Surrogate-model predictions

Q: What does ML-estimated HSE06 hybrid DFT give for As on Al's site next to interstitial H in α-Al2O3 (R-3c)?
A: The association energy (> 0 is attractive) for neutral defects is 1.64 eV.